Estimated by a model fitted to DFT

Calculations on I4/mmm NbGa3(001) on Pm-3m LaPd3(100) with surrogate r2SCAN+rVV10 yield a W_sep of 3.47 J m-2. With surrogate r2SCAN+rVV10, we obtain for holmium monotelluride (100) covered by vanadium aluminum carbide (0001) a W_sep of 2.35 J m-2. Calculations on Al(111) on Ta-ended Ta2AlC(0001) (211 MAX structure) with surrogate r2SCAN+rVV10 (remark: this method has passed no lab check, and failed one on pairs that react) yield a W_sep of 3.96 J m-2. Calculations on Fd-3m LaNi2(100) on I-42m NiSi3P4(100) with surrogate r2SCAN+rVV10 (remark: this method failed a lab check: work of separation) yield a W_sep of 3.32 J m-2. Calculations on La4Ti3O12(10-14) covered by IrGe(001) with surrogate r2SCAN+rVV10 (remark: this method failed a lab check: work of separation) yield a W_sep of 1.21 J m-2. With surrogate r2SCAN+rVV10, we obtain for Pm-3m HfIr3(110) on Pnma Sb2S3(100) (remark: this method failed a lab check: work of separation) a W_sep of 2.61 J m-2. With surrogate r2SCAN+rVV10, we obtain for YbIn(111) covered by TbHg(110) a W_sep of 1.88 J m-2. With surrogate r2SCAN+rVV10, we obtain for Li2PdO2(001) covered by CaMg2Sb2(0001) a W_sep of 0.82 J m-2. Calculations on P4/nmm BaHI(001) on Ia-3 AgSbF6(100) with surrogate r2SCAN+rVV10 yield a W_sep of 0.44 J m-2. With surrogate r2SCAN+rVV10, we obtain for I4/mcm Zr2Ni(110) on Pm-3m HoMg(100) a W_sep of 2.8 J m-2. With surrogate r2SCAN+rVV10, we obtain for Sb(0001) on VSi-ended V3Si(001) (A15 structure) (remark: this method has passed no lab check, and failed one on pairs that react) a W_sep of 2.19 J m-2. With surrogate r2SCAN+rVV10, we obtain for Pnma CoB(110) on Pm-3m SrTiO3(100) (remark: this method failed a lab check: work of separation) a W_sep of 1.85 J m-2. With surrogate r2SCAN+rVV10, we obtain for R-3m As(0001) on R-3m NiCl2(0001) (remark: this method failed a lab check: work of separation) a W_sep of 0.24 J m-2. Calculations on Pd(111) on WSi2(001) (molybdenum disilicide structure) with surrogate r2SCAN+rVV10 (remark: this method has passed no lab check, and failed one on pairs that react) yield a W_sep of 4.82 J m-2. Calculations on P63/mmc Ti3Al(10-10) on R-3 CaSnO3(01-12) with surrogate r2SCAN+rVV10 (remark: this method failed a lab check: work of separation) yield a W_sep of 2.97 J m-2. With surrogate r2SCAN+rVV10, we obtain for V6Si5(011) covered by actinium dihydride (111) a W_sep of 1.79 J m-2. With surrogate r2SCAN+rVV10, we obtain for BaAu2O4(110) covered by SrTl(110) (remark: this method failed a lab check: work of separation) a W_sep of 2.93 J m-2. With surrogate r2SCAN+rVV10, we obtain for barium oxide (100) covered by dinickel germanide (001) (remark: this method failed a lab check: work of separation) a W_sep of 1.57 J m-2. With surrogate r2SCAN+rVV10, we obtain for Al(001) on Mo-ended MoB2(0001) (rhombohedral MoB2 structure) (remark: this method has passed no lab check, and failed one on pairs that react) a W_sep of 4.4 J m-2. Calculations on copper indium sulfide (110) covered by trichromium silicide (110) with surrogate r2SCAN+rVV10 (remark: this method failed a lab check: work of separation) yield a W_sep of 2.89 J m-2. Calculations on C2/m Ni3Sn4(100) on R-3m NaTmS2(10-14) with surrogate r2SCAN+rVV10 (remark: this method failed a lab check: work of separation) yield a W_sep of 1.36 J m-2. With surrogate r2SCAN+rVV10, we obtain for ZrRh3(110) covered by Pt6Si5(001) a W_sep of 4.63 J m-2. Calculations on body-centered cubic tungsten(111) covered by VIr3(110) with surrogate r2SCAN+rVV10 yield a W_sep of 6.52 J m-2. With surrogate r2SCAN+rVV10, we obtain for cadmium(0001) on molybdenum dioxide (−101) (remark: this method has passed no lab check, and failed one on pairs that react) a W_sep of 0.63 J m-2.